{"formula": "monoclinic Nb2PbO6", "sg": "C2/c, No. 15", "xc": "ML-hybrid DFT (HSE06)", "estimated fundamental gap including spin–orbit effects [eV]": 3.54}
{"formula": "orthorhombic Al2Y2GeSi", "sg": "Amm2, No. 38", "xc": "ML-DFT (r2SCAN)", "estimated fundamental gap including spin–orbit effects [eV]": 0.00}
{"formula": "orthorhombic GaVAlSr2CO10", "sg": "Cmc21, No. 36", "xc": "ML-r2SCAN+U", "estimated fundamental gap including spin–orbit effects [eV]": 2.16}
{"formula": "rhombohedral LaCsO2", "sg": "R-3m, No. 166", "xc": "ML-hybrid DFT (HSE06)", "estimated fundamental gap including spin–orbit effects [eV]": 4.03}
{"formula": "Pu3TeI4Br3", "sg": "P4/mmm", "xc": "ML-HSE06+D3", "estimated fundamental gap including spin–orbit effects [eV]": 1.84}
{"formula": "monoclinic NpCoRbSe3", "sg": "P21/m, No. 11", "xc": "ML-r2SCAN+rVV10", "estimated fundamental gap including spin–orbit effects [eV]": 0.17}
{"formula": "CsK7Gd8MgZn7Se24", "sg": "C2/c", "xc": "ML-HSE06+D3", "estimated fundamental gap including spin–orbit effects [eV]": 2.69}
{"formula": "orthorhombic Mn3MgV12", "sg": "Pmmm, No. 47", "xc": "ML-DFT (r2SCAN)", "estimated fundamental gap including spin–orbit effects [eV]": 0.00}